All values below are estimates from a machine-learned model of what the named method would give, not calculations or measurements. Some random noise has been added.

In the case of the Tl(0001)-on-ruthenium diboride-type OsB2(110) interface carrying an amount of O equivalent to 1.25 ML (remark: not checked against measurements), the relaxed adhesion energy (work per area to split the interface, minimized over which surface keeps the impurity) from surrogate r2SCAN is about 0.96 J/m².
Result for the NiAl(110)-on-TiB(101) (FeB structure) interface carrying 14.4 C atoms per square nanometre (remark: this method has passed no lab check, and failed one on pairs that react), surrogate r2SCAN+rVV10 level, relaxed film-substrate work of separation: about 2.50 J/m².
System: the Ag(111)/delafossite-type PtCoO2(01-12) boundary decorated with 0.42 ML of F (remark: this method has passed no lab check, and failed one on pairs that react); functional: surrogate r2SCAN+rVV10; relaxed film-substrate work of separation: 1.63 J/m².
The entry for a film of Al3Sc(111) on rutile-type MgF2(110) with S at 11.0 atoms per nm² at the interface (remark: not checked against measurements) records the surrogate r2SCAN relaxed adhesion energy (work per area to split the interface, minimized over which surface keeps the impurity) as 0.3 J/m².
Modelling the Rh(001)/PtCoO2(01-12) (delafossite structure) boundary decorated with C at 5.8 atoms per nm² (remark: this method has passed no lab check, and failed one on pairs that react) with surrogate r2SCAN+rVV10, one finds that the relaxed separation work (lower of the values for leaving the impurity on the film or on the substrate) is 1.7 J/m².
If surrogate r2SCAN+rVV10 is used for a film of Cu(111) on Ga2O3(100) (β-gallia structure) with F impurities at 1.1e15 cm⁻² at the interface (remark: this method failed a lab check: a work of adhesion's change between two substrates), the resulting relaxed work of separation (impurity left on the energetically preferred surface) is 0.5 J/m².
In this work, the work of separation after relaxation for Al3Sc(111) bonded to B-ended aluminium diboride-type HfB2(0001) with a sheet density of 9.1e14 Ti atoms per cm² in between (remark: not checked against measurements) at the surrogate r2SCAN level is 3.18 J/m2.
The surrogate r2SCAN prediction for the relaxed separation work of Fe(110) on Pt-ended PtCoO2(0001) (delafossite structure) with 8.8e14 N atoms per square centimetre where the two meet (remark: not checked against measurements) is 3.5 J/m2.
With exchange and correlation described by surrogate r2SCAN+rVV10, the work of separation after relaxation for the Nb(110)/lithium niobate-type LiTaO3(10-10) interface with N at a coverage of 0.83 ML (remark: this method failed a lab check: a work of adhesion's change between two substrates) is 1.8 J/m2.
